Surrogate-model predictions

With ML-estimated r2SCAN+rVV10, we obtain for Cr3C (011)/LiBr (110) (remark: this method failed a lab check: work of separation) a work of separation per unit area of 1.12 J m⁻². With ML-estimated r2SCAN+rVV10, we obtain for Cu3Au (110)/MgF2 (110) (remark: this method failed a lab check: work of separation) a work of separation per unit area of 0.58 J m⁻². Calculations on Mo3Ga (110)/Ta2Se (001) with ML-estimated r2SCAN+rVV10 yield a work of separation per unit area of 1.72 J m⁻². With ML-estimated r2SCAN+rVV10, we obtain for Au (100)/YCuO2 (10-10) (remark: this method failed a lab check: work of separation) a work of separation per unit area of 1.13 J m⁻².